# Values estimated by a neural network for possibly hypothetical materials (not simulated directly)

[an ML model of a learned potential] amorphous Ta53Ti47 oxynitride with 18% N: density = 5.9 g/cm^3
[an ML model of a learned potential] amorphous 79Ga2O3·14Al2O3·7Sc2O3: density = 4.1 g/cm^3
[an ML model of a learned potential] amorphous Si0.7Ti0.3O1.042N0.639: density = 3.0 g/cm^3
[an ML model of a learned potential] amorphous Ge17Sb23Te7Se53: density = 4.8 g/cm^3
[an ML model of a learned potential] amorphous Ga17Ge14Te32Se37: density = 4.9 g/cm^3
[an ML model of a learned potential] amorphous Ge48As10S42: density = 3.8 g/cm^3
[an ML model of a learned potential] amorphous Ge7Si21As28Se44: density = 3.7 g/cm^3
[an ML model of a learned potential] amorphous Sb17Te41Se42: density = 5.4 g/cm^3
[an ML model of a learned potential] amorphous 37.9Al2O3·62.1TiO2: density = 3.7 g/cm^3
[an ML model of a learned potential] amorphous Hf53As16Se18S13: density = 5.4 g/cm^3
[an ML model of a learned potential] amorphous Ga11Ge19As29S41: density = 3.7 g/cm^3
[an ML model of a learned potential] amorphous La65Th25Sb10 oxide: density = 5.7 g/cm^3